Source of all values: a machine-learned model estimating the named method's output, not calculations or measurements. Some random noise has been added.

Property: segregation energy per dopant atom; system: a single Au interstitial at the amorphous Al2Hf2O7/Si(001) interface (remark: an idealized interface; a learned potential made the glass); ML-estimated r2SCAN value: -1.1 eV.
For a system consisting of the defect in germanium made by adding an interstitial Ag atom to a vacant site bordered by four P in substitutional positions, the ML-estimated HSE06 neutral-interstitial binding energy is about 3.3 eV.
With exchange and correlation described by ML-estimated HSE06, the pair binding strength (energy by which the neutral pair lies below its separate neutral constituents) for substitutional Si on the As site adjacent to a single Sr atom replacing Ga in In0.5Ga0.5As, with In and Ga in alternate (001) planes (the real alloy is mostly random) is 0.2 eV.
Applied to Ge (Fd-3m) containing a single Ti interstitial attached to the Ga4V cluster (remark: all defects neutral), ML-estimated HSE06 gives the binding energy of the added interstitial as 2.08 eV.
If you need the complex binding energy (sum of the two neutral formation energies minus that of the neutral pair) for P substituting for Al immediately neighbouring a vacancy on the Al sublattice in AlN, ML-estimated HSE06 gives about 5.7 eV.
In the ML-estimated HSE06 description of quartz-type GeO2 with one Au atom in an interstitial position sitting right next to Al on the Ge sublattice, the pair stabilization energy (energy saved by combining two neutral defects into a neutral complex) is about 2.1 eV.
With exchange and correlation described by ML-estimated r2SCAN, the segregation energy per dopant atom for substitutional C on the Ge site at the Pt3Si (cementite type)/Ge(111) interface (remark: an idealized interface) is about -0.2 eV.
The entry for the Nb interstitial bound to the Sb2V cluster in silicon records the ML-estimated HSE06 interstitial binding energy (relative to the existing neutral cluster and a distant neutral interstitial, positive if bound) as 2.60 eV.
Using ML-estimated HSE06, we find that the pair binding energy (energy of the isolated neutral defects minus that of the neutral pair) for the Zn interstitial and Pt occupying one La site on neighbouring sites in La2O3 is 2.8 eV.
Checked the ML-estimated r2SCAN dopant segregation energy (positive if the dopant prefers the semiconductor interior to every interface site) for a single Ag interstitial at the interface that Si(111) forms with NbNi3 (relaxed from COD 1522733) (remark: an idealized interface) and got about -1.9 eV.
The ML-estimated r2SCAN data give the best-site segregation energy for the In-on-Si substitution located at the Si(111)/Au boundary (remark: an idealized interface) as -1.8 eV.
In the case of a single Mg atom replacing Ge as a nearest neighbour of one Cd atom in place of a host Ge atom in Ge (Fd-3m) (remark: all defects neutral), the binding energy from ML-estimated HSE06 is 0.6 eV.
If you need the binding energy (energy released when two neutral defects form a neutral pair) for Se at a site normally held by N directly beside C on the N sublattice in wurtzite AlN, ML-estimated HSE06 gives 4.35 eV.
The bulk-to-interface transfer energy (dopant energy at the best interface site minus that in the semiconductor) that ML-estimated r2SCAN assigns to a substitutional Ga atom at the junction of SrGe and Si(110) (remark: an idealized interface) is -0.68 eV.
Entry for one Ru atom in an interstitial position sitting between the Pt2Si film and the SiGe(110) surface (remark: an idealized interface): ML-estimated r2SCAN interfacial dopant segregation energy = -2.5 eV.
The ML-estimated HSE06 number for the pairing energy (isolated neutral defects minus neutral pair, positive if bound) of the nearest-neighbour pair of one Hf atom in an interstitial position and the Cl_i defect in Ge (Fd-3m) is 0.6 eV.
For Si (Fd-3m) with W at a site normally held by Si sitting right next to a single B interstitial, the binding energy (separated minus paired, all defects neutral) expected from ML-estimated HSE06 is about 4.17 eV.
With exchange and correlation described by ML-estimated HSE06, the pair stabilization energy (energy saved by combining two neutral defects into a neutral complex) for substitutional H on the Sb site next to the Nb-on-Ga substitution in zinc-blende GaSb is about 1.9 eV.
